Hf9Nb7CuO12 (#12)
functional: ML-DFT (r2SCAN)
formation energy per atom: -2.34 eV per atom

a-In–Hf–Sn–O (23.5 at.% In, 9.7 at.% Hf, 4.1 at.% Sn and 62.8 at.% O)
functional: ML-r2SCAN+rVV10
remark: a learned potential made the glass
ρ: 7.54 g/cm^3